At the ML-r2SCAN+rVV10 level, Pnma TiSi(001) on R-3m RbSmO2(10-14) (remark: this method failed a lab check) shows an interface separation energy of 1.19 J/m².

At the ML-r2SCAN+rVV10 level, the W5Si3(100)/PtSe2(0001) interface (remark: this method failed a lab check) shows an interface separation energy of 1.46 J/m².

According to ML-r2SCAN+rVV10, P31c Ge3N4(10-10) on P42/mnm SnO2(100) (remark: this method failed a lab check) has an interface separation energy of 1.64 J/m².

At the ML-r2SCAN+rVV10 level, the RuO2(110)/AlF3(01-12) interface (remark: this method failed a lab check) shows an interface separation energy of 1.19 J/m².

According to ML-r2SCAN+rVV10, the InAs(110)/AgInO2(01-12) interface (remark: this method failed a lab check) has an interface separation energy of 0.84 J/m².

At the ML-r2SCAN+rVV10 level, Fm-3m NaCl(110) on P-4m2 HgCdTe2(100) [zincblende (110)] (remark: this method failed a lab check) shows an interface separation energy of 0.32 J/m².

At the ML-r2SCAN+rVV10 level, P-6m2 WC(11-20) on R-3m PdCoO2(0001) (remark: this method failed a lab check) shows an interface separation energy of 5.49 J/m².

According to ML-r2SCAN+rVV10, the NbP(001)/Ca2Sn(100) interface (remark: this method failed a lab check) has an interface separation energy of 1.95 J/m².

According to ML-r2SCAN+rVV10, F-43m InP(111)B on I41/a CaMoO4(001) (remark: this method failed a lab check) has an interface separation energy of 0.57 J/m².

According to ML-r2SCAN+rVV10, Pm-3m SrTiO3(100) on P-4m2 AlGaAs2(001) [zincblende (100)] (remark: this method failed a lab check) has an interface separation energy of 1.27 J/m².

At the ML-r2SCAN+rVV10 level, Im-3m Fe(111) on R-3m Bi2Te2Se(0001), fit 2 (remark: this method failed a lab check) shows an interface separation energy of 1.62 J/m².

At the ML-r2SCAN+rVV10 level, I4/mmm NbGa3(001) on P42/mnm ZrO2(110) (remark: this method failed a lab check) shows an interface separation energy of 1.19 J/m².